Properties predicted by machine learning (not simulated directly)

We ran ML-revTPSS on Ag3Al5Ga2 (P-6m2) and found that its density is 5.93 g/cc.
We ran ML-r2SCAN meta-GGA on ordered Nb0.2Ta0.8Mn (P4/mmm) and found that its cohesive energy Ec is 5.55 eV/atom.
When the interface of InAsP (P fraction 0.125) with AlAsSb (Sb fraction 0.8125), coherently strained to (110)-oriented GaSb is calculated with ML-HSE06 with spin–orbit coupling, the estimated bandgap of the first layer is 0.328 eV.
We ran ML-r2SCAN meta-GGA on CaO6RuTe (P312) and found that its estimated band gap in the presence of spin-orbit coupling is 0.41 eV.
When Nb3P4S6Zr3 (P4/nmm) is calculated with ML-r2SCAN meta-GGA, the C13 is 27 GPa.
We ran ML-r2SCAN+rVV10 on K3NbS2Te2 (Fmm2) and found that its hole effective mass along c is 1.23 m0.
We ran ML-r2SCAN+rVV10 on a tetragonal MnIr (110)/bcc Nb (110) stack and found that its contact potential difference Φ(film) − Φ(substrate) is 0.10 eV.
When amorphous Si56Fe35Ge9 oxide is calculated with ML-r2SCAN+rVV10 (remark: a learned potential made the glass), the average bond distance is 1.746 angstrom.
When MgO7Si2Sr2 (P-42_1m) is calculated with ML-r2SCAN with spin–orbit coupling, the linear spin-splitting coefficient of the conduction band is 0.0360 eV Å.
We ran ML-r2SCAN meta-GGA on Nb3V4 (I4/mmm) and found that its ωp,max is 5.60 eV.
We ran ML-r2SCAN meta-GGA on TiBe2Cu8Tc6 (Pc) and found that its ε2 at 0.5 eV excluding the intraband (Drude) term is 86.
We ran ML-r2SCAN meta-GGA on Sr9Co3Si7Mo2 (P63/mmc) and found that its ε2 at 1.25 eV excluding the intraband (Drude) term is 17.1.
We ran ML-r2SCAN meta-GGA on Cu8AgSn5Ru (P-6m2) and found that its ε′(633 nm) is -12.1.
We ran ML-r2SCAN meta-GGA on AlBe2MnS5 (Cmc2_1) and found that its paramagnetic Curie–Weiss temperature is -14 K.
We ran ML-r2SCAN meta-GGA on BiScSe2 (P-6m2) and found that its reflectivity for light of wavelength 450 nm is 44.4 %.
When CaO4Sn3 (P-62c) is calculated with ML-HSE06 hybrid DFT, the estimated band gap in the presence of spin-orbit coupling is 2.22 eV.